Estimated by a model fitted to DFT

Task: estimate the ML-estimated r²SCAN+rVV10 result for C2/m CoGe(001) covered by P63/mmc Ti(10-10).
Answer: work of interfacial separation 5 J m⁻²

Q: What does ML-estimated r²SCAN+rVV10 give for K(110) on a ZnF2(110) substrate (remark: this method failed a lab check: a work of adhesion's change between two substrates)?
A: The work of separation (WoS) is 0.8 J m⁻².